Formula, Symmetry, Case, Functional, Remark, Result
lanthanum borate, P2₁/m, "substitutional Mg impurity at the La site, in the growth environment that most promotes this defect", ML-r2SCAN with HSE06 band edges, further charges may be stable, formation energy with Fermi level in mid gap 0.95 eV
Cu2ReCl6, P4/mmm, -, ML-r²SCAN, without LO-TO splitting, top optical phonon 360 cm⁻¹
"a-SiO₂/(Na,Pb)Ox/a-HfO₂ (Na:Pb = 75:25 in the interlayer)", -, -, ML-r²SCAN, a learned potential made the glass; this method failed a lab check; the HfO2 is largely crystalline, threshold shift -1.461 V
silver sulfite, P2₁/c, -, ML-r²SCAN, -, electronic permittivity 4.31